{"formula": "a-Nb0.9Zr0.1O2.45 on InGaP2", "xc": "ML-r2SCAN with hybrid band edges", "remark": "a learned potential made the glass; this method failed a lab check", "barrier height for electrons going from InGaP2 to Nb0.9Zr0.1O2.45 [eV]": 0.6}